Read every value below as a machine-learned estimate of what the stated method would give, not as a calculation or measurement. Some random noise has been added.

For a single S interstitial at the boundary between Ge(001) and a film of Yb3Si5 (remark: an idealized interface), we find the ML-predicted r2SCAN segregation energy to be about -2.0 eV.
This section concerns the 1NN complex of the Co-on-Cd substitution with interstitial Cl in zinc-blende CdTe, whose pair binding energy (neutral charge states, negative if unbound) in ML-predicted HSE06 is about 1.8 eV.
The short answer is that the ML-predicted HSE06 complex binding energy (sum of the two neutral formation energies minus that of the neutral pair) for C at a site normally held by Ce and a single H atom replacing O in adjacent positions in the CeO2 (Fm-3m) lattice is about 4.10 eV.
Evaluating the interfacial work of separation (both surfaces relaxed, impurity retained by the one that binds it more strongly) for wolframite-type MgWO4(-111) covered first with N at an areal density of 9.0 nm^-2 and then with Re(0001) (remark: not checked against measurements) with ML-predicted r2SCAN gives 0.1 J/m².
The ML-predicted r2SCAN dopant segregation energy (positive if the dopant prefers the semiconductor interior to every interface site) for TaRh3 on Si(110) with an interstitial Pt atom at the interface (remark: an idealized interface) is -1.5 eV.
In the ML-predicted HSE06 description of an interstitial Pd atom adjacent to the H-on-O substitution in cuprite Cu2O (remark: all defects neutral), the pair binding energy is 1.71 eV.
Using ML-predicted HSE06, we find that the defect binding energy (pair and separate parts all uncharged, positive means bound) for a defect pair in SrTiO3 (I4/mcm) with one Cl atom in an interstitial position next to an interstitial Au atom is 1.8 eV.
